Machine-learning estimates, not calculations

ferroelectric orthorhombic HfO2, Ni on the Hf site next to a Cr atom at an interstitial site by estimated HSE06 => binding energy with pair and constituents neutral 5.46 eV
wurtzite GaN (P63mc), vacant N site beside an Y_Ga substitution by ML-HSE06 => binding energy of the complex formed via Y_Ga(0) + v_N(-1) → Y_Ga–v_N(-1) 0.94 eV
4H-SiC (P63mc), La atom occupying a C site next to a S_C substitution by surrogate HSE06 (remark: shallow levels aren't counted) => charge transition level (0/-1) below the conduction band minimum 0.16 eV
sinoite (Si2N2O), Ti-on-Si substitution and the Cr interstitial side by side by estimated HSE06 => binding energy (positive if they attract) (Ti_Si(0) + Cr_i(0) → Ti_Si–Cr_i(0)) 1.18 eV
zinc-blende BAs, diffusing N interstitials with charge -3 by ML-r2SCAN => migration barrier 1.93 eV
rhombohedral LaAlO3, interstitial N in the +3 charge state by ML-r2SCAN => activation energy for migration 1 eV
wurtzite ZnO, interstitial Zn next to interstitial Zn by estimated HSE06 (remark: shallow levels aren't counted) => ε(+4/+2) referenced to the valence band edge 1.99 eV
BN (P63/mmc), interstitial La atoms carrying total charge +3, hexagonal by ML-estimated HSE06 => kinetic barrier to long-range diffusion 0.89 eV
rutile GeO2 (P42/mnm), As_Ge-Hf_Ge complex by surrogate HSE06 => complex binding energy with E_F at the valence band's top 0.12 eV
cubic diamond (carbon), potassium interstitial adjacent to a vanadium interstitial by ML-estimated HSE06 hybrid DFT => binding energy (neutral pair from neutral constituents, positive if bound) 3.09 eV
Ga2O3 (C2/m), W(i) in charge state 0, β-phase by surrogate r2SCAN => activation energy for migration 1.21 eV
α-quartz SiO2, Zn in place of one Si atom beside N at an O site by ML-estimated HSE06 => binding energy (positive if they attract) (between neutral defects) 2.73 eV
elemental silicon-I, vanadium at an interstitial site adjacent to vanadium at an interstitial site by ML-estimated HSE (remark: shallow levels aren't counted) => (+1/+2) level relative to the valence band maximum 0.42 eV
θ-Al2O3, S in place of one O atom beside a B_Al substitution by ML-predicted HSE06 => binding energy with the Fermi level at the conduction band's bottom 0.9 eV
bixbyite Y2O3, Cl_O–V_O pair in charge state -1 by ML-estimated r2SCAN => hopping barrier for long-range diffusion 2.96 eV
rutile SnO2, Be_Sn-Si_Sn pair by surrogate HSE06 (remark: shallow levels aren't counted) => distance of the +2/+1 level below the conduction band 2.51 eV